Rough figures, taken from calculations and perturbed at random.

Checked the approximate HSE06 with spin–orbit coupling bulk-to-site segregation energy for Sb for Si in the film (site 5, with 6 Ti and 2 Si as neighbours) at a contact of amorphous Ti0.50Si0.50 on Si, sample 23 and got -0.3 eV.
The bulk-to-site segregation energy for a-Y0.33Si0.67/Si (contact sample 4, dopant: As_Si, plane 3, site 3, NN: 4 Si), according to approximate HSE06 with spin–orbit coupling (Ansatz), is -0.5 eV.
The valence band lineup (InAs0.1875P0.75Sb0.0625 measured from Zn0.75Cd0.25S0.4375Te0.5625) obtained with approximate HSE06 with spin–orbit coupling for InAs0.1875P0.75Sb0.0625/Zn0.75Cd0.25S0.4375Te0.5625 on InP(110) is about 0.20 eV.
For vanadium migration by the vacancy mechanism in Ir (Fm-3m, fcc, on Ir's site, paired with a vacancy of Ir), we find the approximate DFT-r2SCAN vacancy formation energy (VFE) to be about 1.52 eV.
The value we adopt for the approximate DFT-r2SCAN migration energy barrier along the [0 1 0] direction of N migration by the vacancy mechanism in HfO2 (P21/c, monoclinic, on O's site, paired with a vacancy of O, charge -1) is about 3.05 eV.
Result for the TaIr–β-Ga2O3(100) interface (remark: this method failed its lab check), approximate r2SCAN with HSE06 band edges level, n-type Schottky barrier height: -0.23 eV.
Next is the GaAs1−xPx (x = 0.1875)/InxAl1−xP (x = 0.125) heterojunction grown on In0.125Al0.875P(001), where approximate HSE06 with spin–orbit coupling puts the valence band lineup (GaAs0.8125P0.1875 measured from In0.125Al0.875P) at about 1.0 eV.
Density functional theory with approximate r2SCAN+rVV10 with HSE06 band edges puts the n-type Schottky barrier height for Sn(100) on ZrO2(100) (polar orthorhombic hafnia structure) at 1.1 eV.
Note that the approximate DFT-r2SCAN migration energy (Em) for three-dimensional transport for W migration by the vacancy mechanism in Al (Fm-3m, fcc, on Al's site, paired with a vacancy of Al) is about 2.89 eV.
At the approximate DFT-HSE06 level, the metastable transition level ε(0/−1) measured down from the CBM for F on O's site next to Hf on Si's site in α-quartz SiO2 (P3221) is 3.26 eV.
Approximate DFT-HSE06 puts the transition level ε(+1/0) measured down from the CBM for the H-Ga pair (H_{i}–Ga_{Si}) in α-quartz silicon dioxide (P3_221, no. 154) at 7.82 eV.
At the approximate DFT-HSE06 level, the impurity segregation energy (interface minus bulk GaAs) for substitutional Te on the As site at the AlAs/GaAs(001) interface (areal density 1.56 × 10¹⁴ cm⁻²) is -0.07 eV.
Going by approximate DFT-HSE06, the conduction band lineup (In0.5Ga0.5P measured from GaAs) for the In0.5Ga0.5P-on-GaAs(001) heterointerface should be 0.14 eV.
Evaluating the p-type Schottky barrier height for Ti3Au on Ge(111) (remark: this method failed its lab check) with approximate r2SCAN with HSE06 band edges gives 0.6 eV.
Estimated p-type Schottky barrier height for crystalline IrNb on amorphous Al2O3 with 4.5 O/nm² between them (remark: a learned potential made the glass; doubtful) (approximate r2SCAN with HSE06 band edges): 3.50 eV.
The work per unit area to separate the interface into two free surfaces that approximate r2SCAN+rVV10 assigns to the Co2AlSi2(11-20)/ScN(100) interface (remark: this method failed a lab check: work of separation) is about 2.19 J/m^2.
